Approximate values from a learned model (not first-principles results).

BAs(001) covered by Ni3Ge was studied in ML-r2SCAN with HSE06 band edges (remark: this method failed a lab check), where its electron barrier equals 1.4 eV.

the junction between β-Al0.5In0.25Ga1.25O3 and β-Al2O3 (substrate: β-Al1.25In0.5Ga0.25O3(010)) was studied in an ML model of a dielectric-dependent hybrid+SOC (remark: this method failed a lab check), where its hole barrier from the first layer into the second equals 0.3 eV.

Within an ML model of a learned potential, Ge27S16Sb16Se34Si7 glass is found to have a density of 4.3 g/cm³.

hexagonal intermetallic Lu7V5Zn7Au (P6mm) was studied in ML-DFT (r2SCAN), where its phonon-limited resistivity at 300 K equals 135 μΩ cm.

monoclinic Ga2Si2O7 (C2/c) was studied in ML-r2SCAN+rVV10, where its mean electron mass equals 0.4 m_e.

The Vac_Cu defect in tetragonal CuAsN2 (I-42d) was studied in ML-r2SCAN with HSE06 band edges (remark: further charges may be stable), where its transition level above valence band (0/-1) equals 0.2 eV.

monoclinic silver gallium indium selenide Ag3Ga2InSe6 (Cm) was studied in ML-DFT (r2SCAN), where its static permittivity equals 11.

CsCaPO4 (I-4) was studied in ML-hybrid DFT (HSE06), where its predicted band gap equals 6.4 eV.

the Y(0001)/TiC(110) (rock salt structure) interface was studied in ML-r2SCAN+rVV10 (remark: this method failed a lab check), where its work of separation equals 4.2 J/m².

triclinic AuGeSe3 (P-1) was studied in ML-r2SCAN+rVV10, where its energy of formation equals -0.1 eV/atom.

Within ML-r2SCAN+rVV10, L12 NbRh3(110) grown on cubic SiC2N4(111) (remark: this method failed a lab check) is found to have a work of separation of 1.9 J/m².

Al3W on amorphous SiO2 was studied in ML-DFT (r2SCAN) (remark: a learned potential made the glass; this method failed a lab check), where its effective work function equals 4.0 eV.

Ti(0001)/1L MoSSe (Se side down) was studied in ML-r2SCAN+rVV10 with HSE06 band edges (remark: this method failed a lab check), where its electron barrier equals 0.9 eV.

Within ML-r2SCAN+rVV10, Mo2Se5 (P3) is found to have a mean electron mass of 1.3 m_e.

Sn(100) on GeO2(101) (rutile structure) was studied in ML-r2SCAN+rVV10 (remark: this method failed a lab check), where its work of separation equals 1.0 J/m².

Sn on In's site in CuInSe2 (I-42d) was studied in ML-r2SCAN with HSE06 band edges (remark: further charges may be stable), where its transition level above valence band (+1/0) equals 0.8 eV.

Y0.56Ba0.44OxNy glass (N/(N+O) = 0.17) was studied in ML-r2SCAN with HSE06's shift (remark: a learned potential made the glass; this method failed a lab check), where its predicted Tauc gap equals 3.0 eV.

tetragonal Ga2SiS5 (P42/m) was studied in ML-r2SCAN+rVV10, where its hole mass equals 1.6 m_e.

monoclinic intermetallic NbFeCo2 (Pm) was studied in ML-DFT (r2SCAN), where its plasma frequency equals 3.1 eV.

Within ML-r2SCAN+rVV10 with HSE06 band edges, Ta(110) on LaAlO3(10−10) (rhombohedral perovskite structure) is found to have an electron barrier of 1.4 eV.

Within ML-hybrid DFT (HSE06), monoclinic Li2Mn(MoO4)2 (P21/c) is found to have a predicted band gap of 3.8 eV.

rhombohedral CaCdFeTaO6 (R3) was studied in ML-r2SCAN+U, where its shear modulus equals 78 GPa.

Within ML-hybrid DFT (HSE06), the N_S defect in monoclinic SiSeS (P21/c) (remark: further charges may be stable) is found to have a transition level above valence band (+1/0) of 0.5 eV.

Within ML-r2SCAN+rVV10, AuI (2L) (remark: this method failed a lab check) is found to have a work of separation of 0.26 J/m².